Neither calculated nor measured, every value below is a machine-learned model's estimate of what the named method would find. Some random noise has been added.

The table lists the ML-r2SCAN segregation energy for the Gd3Si5/Si(110) heterointerface hosting substitutional Be on the Si site (remark: an idealized interface) as -1.97 eV.
Within the ML-r2SCAN approximation, the segregation energy (best interface site versus semiconductor bulk, negative values favour pile-up) for ErSi on Ge(110) with the Nb interstitial at the interface (remark: an idealized interface) takes the value -2.99 eV.
In this work, the dopant segregation energy (positive if the dopant prefers the semiconductor interior to every interface site) for Zr at an interstitial site at the junction of amorphous Hf0.7Ga0.3O1.85 and SiGe3(001) (remark: an idealized interface; a learned potential made the glass) at the ML-r2SCAN level is -5.10 eV.
Evaluating the segregation energy (negative when the best interface site is more stable than a site inside the semiconductor) for an extra Na atom between lattice sites in the interfacial region of amorphous Y0.8Al0.2O1.5/Si(001) (remark: an idealized interface; a learned potential made the glass) with ML-r2SCAN gives -2.37 eV.
The energy of segregation (dopant at the optimal interface site minus dopant in the semiconductor) for substitutional Bi on the Si site at the interface of SiGe(001) with an overlayer of ScAg (relaxed from COD 1509537) (remark: an idealized interface), according to ML-r2SCAN, is -1.4 eV.
Our ML-r2SCAN estimate of the segregation energy (best interface site versus semiconductor bulk, negative values favour pile-up) for the Ge_Si substitutional defect sitting between the amorphous Al0.6Nd0.4O1.5 film and the Si(001) surface (remark: an idealized interface; a learned potential made the glass) is 0.18 eV.
The segregation energy (minimum dopant energy over interface sites minus its energy within the semiconductor) for a single O interstitial at the interface between VIr3 (relaxed from COD 1538096) and SiGe(110) (remark: an idealized interface), according to ML-r2SCAN, is -0.7 eV.
Turning to the Pt interstitial at the junction of Sn (white tin) and Si(110) (remark: an idealized interface), the ML-r2SCAN solute segregation energy (energy with the dopant at its preferred interface site less that with it in the semiconductor) amounts to -2.4 eV.
Checked the ML-r2SCAN interface segregation energy for the W_i defect where amorphous AlO1.29N0.14 meets Si(001) (remark: an idealized interface; a learned potential made the glass) and got -0.2 eV.
The entry for an interstitial Co atom at the Yb3Ge5 (AlB2 type with ordered vacancies)/Ge(111) interface (remark: an idealized interface) records the ML-r2SCAN bulk-to-interface transfer energy (dopant energy at the best interface site minus that in the semiconductor) as about -1.9 eV.
In the case of the vanadium interstitial placed at the amorphous Ga0.9Al0.1O1.5-on-Si(001) interface (remark: an idealized interface; a learned potential made the glass), the interface segregation energy (lowest-energy interface site minus semiconductor bulk site) from ML-r2SCAN is -0.2 eV.
The ML-r2SCAN number for the bulk-to-interface transfer energy (dopant energy at the best interface site minus that in the semiconductor) of substitutional S at the interface that Si3Ge(001) forms with amorphous Ga2O3 (remark: an idealized interface; a learned potential made the glass) is -2.51 eV.
The ML-r2SCAN value of the best-site segregation energy for an extra Ni atom between lattice sites at the interface between Mo3Ge and Ge(111) (remark: an idealized interface) is about -1.75 eV.
In this work, the segregation energy per dopant atom for substitutional P on the Si site in the interfacial region of amorphous CaO/Si(001) (remark: an idealized interface; a learned potential made the glass) at the ML-r2SCAN level is -0.35 eV.
The ML-r2SCAN value of the segregation energy (dopant energy at the best interface site minus that inside the semiconductor) for the Be_Ge substitutional defect at the interface of Ge(110) with an overlayer of Sr5Ge3 (remark: an idealized interface) is about -0.4 eV.
System: substitutional Te at the plane of contact between VGe2 and Si(110) (remark: an idealized interface); functional: ML-r2SCAN; best-site segregation energy: -2.6 eV.
